Formula  Space group  Method  low-frequency dielectric constant
BaSrZnSb2  Cmc2_1, no. 36  ML-r²SCAN and r²SCAN+rVV10  18
Ca5Mg3GeS9  I-4m2, no. 119  ML-r²SCANh  32
Rb2NaCrO4  P2_1, no. 4  ML-r²SCAN+U and HSE06  8
sodium orthoantimonate  P2/c, no. 13  ML-DFT-r2SCAN  9
PtIn10S10  Pbam  ML-r²SCANh  17
indium phosphate  P2_1/m, no. 11  ML-r²SCAN and r²SCAN+rVV10  8
RaMnO2Se  Cmcm  ML-r²SCAN and HSE06  10
gallium phosphate  P3_121, no. 152  ML-DFT-r2SCAN  5.6
SiBCP  R3m, no. 160  ML-DFT-r2SCAN  10
Ba2Ag2TeSF2  P4mm  ML-DFT-r2SCAN  14
Rb2InBiBr4Cl4  P2_1, no. 4  ML-r²SCAN and r²SCAN+rVV10  8
Y7TmV7GaS38  P1, no. 1  ML-r²SCAN and r²SCAN+rVV10  12